formula  space group  functional  result
Y₂Sr₃P₄  Pnnm  ML-r2SCAN+SOC  r²SCAN energy gap with spin-orbit interaction 0.95 eV
YTaON2  P2  ML-r2SCAN shifted to the HSE06 gap  predicted blueshift of the absorption onset from the bandgap 0.243 eV